Estimated by a model fitted to DFT

estimated r2SCAN+rVV10 run on hexagonal CuAlO2(11-20) deposited on monoclinic Mg3P2O8(011) finished: work of separation = 1.22 J/m²
estimated r2SCAN+rVV10 run on monoclinic Ni3Sn4(001) deposited on rock-salt LiI(100) (remark: this method failed a lab check: work of separation) finished: work of separation = 0.38 J/m²
estimated r2SCAN+rVV10 run on cubic AlP(110) deposited on layered antiperovskite Na4OI2(001) finished: work of separation = 0.23 J/m²
estimated r2SCAN+rVV10 run on orthorhombic IrSi(010) deposited on WC-type MoP(10-11) finished: work of separation = 3.52 J/m²
estimated r2SCAN+rVV10 run on tetragonal MoSi2(101) deposited on triclinic Te3SeO8(001) (remark: this method failed a lab check: work of separation) finished: work of separation = 0.61 J/m²
estimated r2SCAN+rVV10 run on cubic Ir(110) deposited on scheelite-type CaZnF4(101) (remark: this method failed a lab check: work of separation) finished: work of separation = 1.17 J/m²
estimated r2SCAN+rVV10 run on Pnma Sr2Sn(001) on Fm-3m KCl(100) finished: work of separation = 0.34 J/m²
estimated r2SCAN+rVV10 run on OsO2(101)/Os(0001) interface (remark: this method has passed no lab check, and failed one on pairs that react) finished: work of separation = 3.18 J/m²
estimated r2SCAN+rVV10 run on CsCl-type NdZn(110) deposited on rhombohedral RbErO2(10-14) (remark: this method failed a lab check: work of separation) finished: work of separation = 1.2 J/m²
estimated r2SCAN+rVV10 run on orthorhombic Bi2TeO6(010) deposited on orthorhombic Sb2S3(100) finished: work of separation = 0.45 J/m²
estimated r2SCAN+rVV10 run on tetragonal Ni3P(110) deposited on cubic K2O(110) (remark: this method failed a lab check: work of separation) finished: work of separation = 1.03 J/m²
estimated r2SCAN+rVV10 run on P42/mbc SeO2(100) on C2/m As2Te3(100) finished: work of separation = 0.21 J/m²
estimated r2SCAN+rVV10 run on Pm-3m PrMg(110) on I4/mmm Pt2Si(101) finished: work of separation = 3.08 J/m²
estimated r2SCAN+rVV10 run on Al2SiO5(001)/TiAl(101) interface (remark: this method failed a lab check: a work of adhesion's change between two substrates) finished: work of separation = 1.26 J/m²
estimated r2SCAN+rVV10 run on cubic GaSb(110) deposited on tetragonal AlInAs2(100) [zincblende (110)] finished: work of separation = 1.58 J/m²
estimated r2SCAN+rVV10 run on tetragonal Ti5Si4(100) deposited on rhombohedral NaErS2(0001) (remark: this method failed a lab check: work of separation) finished: work of separation = 1.2 J/m²
estimated r2SCAN+rVV10 run on cubic Laves phase PrPt2(110) deposited on orthorhombic Y3Ge4(001) finished: work of separation = 2.96 J/m²
estimated r2SCAN+rVV10 run on B2 HoRh(110) deposited on cubic Ge(110) (remark: this method failed a lab check: work of separation) finished: work of separation = 2.7 J/m²
estimated r2SCAN+rVV10 run on P6/mmm YGa2(10-11) on R-3m Sr3V2O8(01-12) (remark: this method failed a lab check: work of separation) finished: work of separation = 1.04 J/m²
estimated r2SCAN+rVV10 run on hexagonal BaAgP(0001) deposited on rhombohedral RbErS2(0001) finished: work of separation = 0.91 J/m²
estimated r2SCAN+rVV10 run on R-3m LiPb(10-11) on Cmcm YSi(111) finished: work of separation = 1.33 J/m²
estimated r2SCAN+rVV10 run on tetragonal Sn(110) deposited on tetragonal Ca2ZnN2(110) (remark: this method failed a lab check: work of separation) finished: work of separation = 0.95 J/m²
estimated r2SCAN+rVV10 run on body-centered tetragonal In(001) deposited on cubic BP(110) (remark: this method failed a lab check: work of separation) finished: work of separation = 1.32 J/m²
estimated r2SCAN+rVV10 run on cubic V3Ge(100) deposited on orthorhombic Si2CN4(100) (remark: this method failed a lab check: work of separation) finished: work of separation = 2.24 J/m²